Note: every value here is a machine-learned estimate of the named method's result; none was calculated or measured. Some random noise has been added.

The surrogate HSE06 interstitial binding energy (relative to the existing neutral cluster and a distant neutral interstitial, positive if bound) for the Nb_i defect attached to the Te4V cluster in germanium is 1.3 eV.
For Ge (Fd-3m) with one Mn atom in an interstitial position sitting right next to the Nb-on-Ge substitution, the binding energy (neutral pair relative to its separate neutral parts, positive if bound) at the surrogate HSE06 level of theory is 1.7 eV.
Turning to an interstitial Cr atom attached to a vacancy whose nearest neighbours include two Ge in Si, the surrogate HSE06 attachment energy (one extra neutral interstitial joining a neutral cluster, positive if bound) amounts to 3.2 eV.
The surrogate HSE06 prediction for the binding energy (neutral pair relative to its separate neutral parts, positive if bound) of Nb substituting for Si as a nearest neighbour of an interstitial Na atom in SiGe (F-43m) is about 1.8 eV.
The surrogate HSE06 result for the neutral-pair binding energy of a single Fe atom replacing Si adjacent to Be occupying one Si site in Si is 0.7 eV.
The value we adopt for the surrogate HSE06 binding energy of a complex of one Ba atom in place of a host Si atom and Sc at an interstitial site at nearest-neighbour separation in SiGe (F-43m) (remark: all defects neutral) is 2.51 eV.
According to surrogate HSE06, the pair binding energy for Bi at a site normally held by Ge with one Cu atom in place of a host Ge atom as its nearest neighbour in Ge (Fd-3m) (remark: all defects neutral) equals about 1.46 eV.
We consider the Au interstitial directly beside substitutional Sn in Ge (Fd-3m), for which the surrogate HSE06 neutral-state binding energy is -0.03 eV.
Surrogate HSE06 puts the neutral-pair binding energy (positive when the pair is more stable than its separate neutral parts) for the 1NN complex of a single Ni atom replacing Si with Al at an interstitial site in silicon at 2.5 eV.
Note that the surrogate HSE06 pairing energy (isolated neutral defects minus neutral pair, positive if bound) for the nearest-neighbour configuration of an interstitial Ti atom and an interstitial Ru atom in Ge is 2.25 eV.
The value we adopt for the surrogate HSE06 neutral complex binding energy of the C_i defect with the Ta_i defect as its nearest neighbour in Ge is 2.7 eV.
For a single Mo interstitial adjacent to a single N atom replacing Si in Si (Fd-3m) (remark: all defects neutral), the pairwise binding energy expected from surrogate HSE06 is about 1.7 eV.
For Li on the Ge sublattice as a nearest neighbour of one W atom in place of a host Ge atom in Ge, the defect binding energy (pair and separate parts all uncharged, positive means bound) expected from surrogate HSE06 is 1.61 eV.
Surrogate HSE06 neutral-pair binding energy for substitutional As on the Ge site and Al at an interstitial site on neighbouring sites in Ge (Fd-3m): about 0.39 eV.
For S at an interstitial site attached to a vacant site bordered by one Sb in substitutional positions in germanium, we find the surrogate HSE06 incremental binding energy (separate cluster and interstitial minus the combined complex, all neutral) to be 3.07 eV.
Surrogate HSE06 | a dopant-vacancy complex of composition NV in Ge (Fd-3m) after capturing one Pd atom in an interstitial position | interstitial detachment energy (cost of moving the added interstitial far from the cluster, all species neutral) | 3.47 eV
